Predictions of a model fitted to DFT (not simulated directly):

With an ML model of a dielectric-dependent hybrid + spin-orbit coupling, we obtain for the PbSnO3/NaSbO3 heterojunction, strained to LaAlO3 (001) (remark: this method failed a lab check) a CBO (NaSbO3 − PbSnO3) of -0.90 eV.
With an ML model of a dielectric-dependent hybrid + spin-orbit coupling, we obtain for SrZr0.75Hf0.25O3/BaSnO3 on KNbO3(001) (remark: this method failed a lab check) a CBO (BaSnO3 − SrZr0.75Hf0.25O3) of -2.55 eV.
Calculations on the β-(AlxGa1−x)2O3 (x = 0.75)/β-Al0.75In0.5Ga0.75O3 heterojunction, strained to β-Ga2O3 (010) with an ML model of a dielectric-dependent hybrid + spin-orbit coupling (remark: this method failed a lab check) yield a CBO (β-Al0.75In0.5Ga0.75O3 − β-Al1.5Ga0.5O3) of -1.52 eV.
With an ML model of a dielectric-dependent hybrid + spin-orbit coupling, we obtain for β-Al0.75In0.5Ga0.75O3/β-AlGaO3 on β-Al0.25Ga1.75O3(010) (remark: this method failed a lab check) a CBO (β-AlGaO3 − β-Al0.75In0.5Ga0.75O3) of 1.19 eV.
With an ML model of a dielectric-dependent hybrid + spin-orbit coupling, we obtain for the KNbxSb1−xO3 (x = 0.5)/LaScO3 heterojunction, strained to KNbO3 (001) (remark: this method failed a lab check) a CBO (LaScO3 − KNb0.5Sb0.5O3) of 2.11 eV.
Calculations on Ba0.5Ca0.5Hf0.25Sn0.75O3/KTa0.75Nb0.25O3 on SrTiO3(001) with an ML model of a dielectric-dependent hybrid + spin-orbit coupling (remark: this method failed a lab check) yield a CBO (KTa0.75Nb0.25O3 − Ba0.5Ca0.5Hf0.25Sn0.75O3) of -1.58 eV.
With an ML model of a dielectric-dependent hybrid + spin-orbit coupling, we obtain for the BaTixGe1−xO3 (x = 0.75)/CaSnO3 heterojunction, strained to SrHfO3 (001) (remark: this method failed a lab check) a CBO (CaSnO3 − BaTi0.75Ge0.25O3) of 0.33 eV.
Calculations on La0.5Y0.5Al0.25Ga0.75O3/LaAl0.75Y0.25O3 on LaGaO3(001) with an ML model of a dielectric-dependent hybrid + spin-orbit coupling (remark: this method failed a lab check) yield a CBO (LaAl0.75Y0.25O3 − La0.5Y0.5Al0.25Ga0.75O3) of 0.09 eV.
With an ML model of a dielectric-dependent hybrid + spin-orbit coupling, we obtain for the β-(InxGa1−x)2O3 (x = 0.25)/β-(AlxGa1−x)2O3 (x = 0.125) heterojunction, strained to β-Ga2O3 (010) (remark: this method failed a lab check) a CBO (β-Al0.25Ga1.75O3 − β-In0.5Ga1.5O3) of 0.75 eV.
Calculations on Ba0.5Ca0.5Zr0.75Ge0.25O3/AgNbO3 on YScO3(001) with an ML model of a dielectric-dependent hybrid + spin-orbit coupling (remark: this method failed a lab check) yield a CBO (AgNbO3 − Ba0.5Ca0.5Zr0.75Ge0.25O3) of -2.41 eV.
Calculations on the β-Al0.5In0.25Ga1.25O3/β-Al1.25In0.5Ga0.25O3 heterojunction, strained to β-Al0.75In0.5Ga0.75O3 (010) with an ML model of a dielectric-dependent hybrid + spin-orbit coupling (remark: this method failed a lab check) yield a CBO (β-Al1.25In0.5Ga0.25O3 − β-Al0.5In0.25Ga1.25O3) of 0.21 eV.
Calculations on the β-(InxGa1−x)2O3 (x = 0.125)/β-AlGaO3 heterojunction, strained to β-AlGaO3 (−201) with an ML model of a dielectric-dependent hybrid + spin-orbit coupling (remark: this method failed a lab check) yield a CBO (β-AlGaO3 − β-In0.25Ga1.75O3) of 1.00 eV.
With an ML model of a dielectric-dependent hybrid + spin-orbit coupling, we obtain for LaScO3/BaSnO3 on Ba0.5Ca0.5Hf0.25Sn0.75O3(001) (remark: this method failed a lab check) a CBO (BaSnO3 − LaScO3) of -3.43 eV.
Calculations on the CaHfxTi1−xO3 (x = 0.25)/K0.5Ag0.5Ta0.75Sb0.25O3 heterojunction, strained to KTa0.5Sb0.5O3 (001) with an ML model of a dielectric-dependent hybrid + spin-orbit coupling (remark: this method failed a lab check) yield a CBO (K0.5Ag0.5Ta0.75Sb0.25O3 − CaHf0.25Ti0.75O3) of -0.12 eV.
Calculations on the β-(InxGa1−x)2O3 (x = 0.125)/β-AlInxGa1−xO3 (x = 0.25) heterojunction, strained to β-Al0.25Ga1.75O3 (001) with an ML model of a dielectric-dependent hybrid + spin-orbit coupling (remark: this method failed a lab check) yield a CBO (β-AlIn0.25Ga0.75O3 − β-In0.25Ga1.75O3) of 0.71 eV.
Calculations on the Ba0.5Sr0.5Sn0.25Ge0.75O3/BiScO3 heterojunction, strained to KTa0.5Nb0.5O3 (001) with an ML model of a dielectric-dependent hybrid + spin-orbit coupling (remark: this method failed a lab check) yield a CBO (BiScO3 − Ba0.5Sr0.5Sn0.25Ge0.75O3) of 2.37 eV.
With an ML model of a dielectric-dependent hybrid + spin-orbit coupling, we obtain for the SrZrxSn1−xO3 (x = 0.75)/Ba0.5Ca0.5Zr0.25Hf0.75O3 heterojunction, strained to SrTiO3 (001) (remark: this method failed a lab check) a CBO (Ba0.5Ca0.5Zr0.25Hf0.75O3 − SrZr0.75Sn0.25O3) of -0.44 eV.
Calculations on the β-(AlxGa1−x)2O3 (x = 0.375)/β-Al1.25In0.25Ga0.5O3 heterojunction, strained to β-Al0.25In0.5Ga1.25O3 (010) with an ML model of a dielectric-dependent hybrid + spin-orbit coupling (remark: this method failed a lab check) yield a CBO (β-Al1.25In0.25Ga0.5O3 − β-Al0.75Ga1.25O3) of 0.03 eV.
Calculations on the BiScO3/SrHfO3 heterojunction, strained to AgTaO3 (001) with an ML model of a dielectric-dependent hybrid + spin-orbit coupling (remark: this method failed a lab check) yield a CBO (SrHfO3 − BiScO3) of 1.52 eV.
Calculations on the SrxCa1−xZrO3 (x = 0.5)/CaHfxTi1−xO3 (x = 0.25) heterojunction, strained to LaScO3 (001) with an ML model of a dielectric-dependent hybrid + spin-orbit coupling (remark: this method failed a lab check) yield a CBO (CaHf0.25Ti0.75O3 − Sr0.5Ca0.5ZrO3) of -1.62 eV.
With an ML model of a dielectric-dependent hybrid + spin-orbit coupling, we obtain for the BaTiO3/PbTiO3 heterojunction, strained to PrScO3 (001) (remark: this method failed a lab check) a CBO (PbTiO3 − BaTiO3) of 0.03 eV.
With an ML model of a dielectric-dependent hybrid + spin-orbit coupling, we obtain for the LaScxIn1−xO3 (x = 0.5)/AgNbxSb1−xO3 (x = 0.25) heterojunction, strained to LaLuO3 (001) (remark: this method failed a lab check) a CBO (AgNb0.25Sb0.75O3 − LaSc0.5In0.5O3) of -3.84 eV.
Calculations on the PbHfxGe1−xO3 (x = 0.5)/PbHfO3 heterojunction, strained to PbSn0.5Ti0.5O3 (001) with an ML model of a dielectric-dependent hybrid + spin-orbit coupling (remark: this method failed a lab check) yield a CBO (PbHfO3 − PbHf0.5Ge0.5O3) of 0.20 eV.
Calculations on the SrxCa1−xTiO3 (x = 0.5)/LaScO3 heterojunction, strained to La0.5Bi0.5Al0.25In0.75O3 (001) with an ML model of a dielectric-dependent hybrid + spin-orbit coupling (remark: this method failed a lab check) yield a CBO (LaScO3 − Sr0.5Ca0.5TiO3) of 2.46 eV.
With an ML model of a dielectric-dependent hybrid + spin-orbit coupling, we obtain for the SrSnxTi1−xO3 (x = 0.75)/PbZrO3 heterojunction, strained to SrZrO3 (001) (remark: this method failed a lab check) a CBO (PbZrO3 − SrSn0.75Ti0.25O3) of -0.16 eV.
With an ML model of a dielectric-dependent hybrid + spin-orbit coupling, we obtain for BaTi0.5Ge0.5O3/SrSnO3 on Ba0.5Sr0.5Sn0.25Ge0.75O3(001) (remark: this method failed a lab check) a CBO (SrSnO3 − BaTi0.5Ge0.5O3) of -0.48 eV.
Calculations on the CaGeO3/SrxPb1−xSnO3 (x = 0.5) heterojunction, strained to Sr0.5Pb0.5SnO3 (001) with an ML model of a dielectric-dependent hybrid + spin-orbit coupling (remark: this method failed a lab check) yield a CBO (Sr0.5Pb0.5SnO3 − CaGeO3) of 0.67 eV.
Calculations on the β-Al1.25In0.5Ga0.25O3/β-Al0.25In0.25Ga1.5O3 heterojunction, strained to β-Ga2O3 (001) with an ML model of a dielectric-dependent hybrid + spin-orbit coupling (remark: this method failed a lab check) yield a CBO (β-Al0.25In0.25Ga1.5O3 − β-Al1.25In0.5Ga0.25O3) of -0.41 eV.
With an ML model of a dielectric-dependent hybrid + spin-orbit coupling, we obtain for the LaInO3/YGaO3 heterojunction, strained to Ca0.5Pb0.5HfO3 (001) (remark: this method failed a lab check) a CBO (YGaO3 − LaInO3) of 0.35 eV.
Calculations on the NaTaO3/BaxPb1−xTiO3 (x = 0.5) heterojunction, strained to SrZr0.75Ge0.25O3 (001) with an ML model of a dielectric-dependent hybrid + spin-orbit coupling (remark: this method failed a lab check) yield a CBO (Ba0.5Pb0.5TiO3 − NaTaO3) of -0.56 eV.
Calculations on the β-(AlxGa1−x)2O3 (x = 0.25)/β-AlInO3 heterojunction, strained to β-Al0.25Ga1.75O3 (−201) with an ML model of a dielectric-dependent hybrid + spin-orbit coupling (remark: this method failed a lab check) yield a CBO (β-AlInO3 − β-Al0.5Ga1.5O3) of -0.10 eV.
With an ML model of a dielectric-dependent hybrid + spin-orbit coupling, we obtain for the BaHfxTi1−xO3 (x = 0.5)/PbSnO3 heterojunction, strained to GdScO3 (001) (remark: this method failed a lab check) a CBO (PbSnO3 − BaHf0.5Ti0.5O3) of -0.57 eV.